# ML estimates for known or invented materials (not simulated directly)

[ML-DFT-r2SCAN] La in Ir at 550 K: Gibbs free energy of grain boundary segregation = -2.20 eV
[ML-DFT-r2SCAN] Pt with Zn in solid solution (400 K): Gibbs free energy of grain boundary segregation = -0.01 eV
[ML-DFT-r2SCAN] Ni with Cd in solid solution (800 K): Gibbs free energy of grain boundary segregation = -0.72 eV
[ML-DFT-r2SCAN] Cu with S in solid solution (650 K): Gibbs free energy of grain boundary segregation = -0.97 eV
[ML-DFT-r2SCAN] Ta in Al at 550 K: Gibbs free energy of grain boundary segregation = -0.32 eV
[ML-DFT-r2SCAN] Ag with Pb in solid solution (800 K): Gibbs free energy of grain boundary segregation = -0.28 eV
[ML-DFT-r2SCAN] Ti with Co in solid solution (800 K): Gibbs free energy of grain boundary segregation = -0.66 eV
[ML-DFT-r2SCAN] Pt with La in solid solution (650 K): Gibbs free energy of grain boundary segregation = -1.39 eV